ML-r2SCANh gives TlPO₄·H₂O in P1̄ an E_f of -1.52 eV per atom.

ML-r2SCAN+rVV10 predicts that Cs₃Pb₂S₆U in C2/m (at 300 K) has a k_L (no isotope scattering) of 1.03 W/(m K).

ML-r2SCAN gives the (111) surface of Mn2P in Pnma a surface energy σ of 1.53 J m⁻².

ML-r2SCAN+rVV10 predicts that PdS in P42/mmc has an estimated band-gap energy of 0.15 eV.